Estimated by a model fitted to DFT

Crystal, Symmetry, System, Functional, Result
GaN, -, molybdenum-hydrogen pair (Mo_Ga–H_i), surrogate HSE06, binding energy (positive if they attract) (Mo_Ga(+3) + H_i(+1) → Mo_Ga–H_i(+4)) -1.26 eV
ZrO2, P42/nmc, "S migration by the vacancy mechanism, tetragonal, on O's site, paired with a vacancy of O, charge -2", ML-predicted r²SCAN, migration barrier 3.12 eV
anatase TiO2, -, "germanium hopping between interstitial positions, q=0", surrogate HSE06, migration barrier 0.94 eV
monoclinic HfO2, -, manganese-lithium pair (Mn_Hf–Li_i), estimated HSE06, binding energy (positive if they attract) (Mn_Hf(-3) + Li_i(+1) → Mn_Hf–Li_i(-2)) 1.74 eV